## V3Cr2Te7Se2 (R-3m)
ML-r²SCAN+rVV10, quasi-harmonic to first order results
mean linear thermal expansion at 300 K by r2SCAN: 12.2 10⁻⁶/K

## amorphous B₀.₆₃Mg₀.₂₂Ca₀.₁₅O₀.₉₅₆N₀.₂₃₉
ML-r²SCAN with HSE06's shift results
remark: a learned potential made the glass; this method failed a lab check
predicted Tauc gap: 5.53 eV

## film of crystalline RuTi on a-Al₂O₃, with 4.5 interfacial O atoms per nm²
ML-DFT-r2SCAN results
remark: a learned potential made the glass; this method failed a lab check
effective work function: 4.25 eV

## NaTbP₄O₁₂ (P2₁/c)
ML-DFT-r2SCAN results
shear modulus: 38.0 GPa

## Li2MgHgP2 (I-42d)
ML-r²SCAN+rVV10 results
mean lattice thermal conductivity with one isotope of each element at 300 K by the Boltzmann equation in r2SCAN: 1.78 W/(m K)

## CdBe₂Te₃(010) surface (Cc)
ML-RPBE results
adsorption energy of O by RPBE: 0.63 eV

## Ti4MoRe5 (P21/c)
ML-DFT-r2SCAN results
predicted band gap: 0.00 eV

## Tm₆Fe₂Tl(011) surface (Immm)
ML-DFT-r2SCAN results
work function: 3.43 eV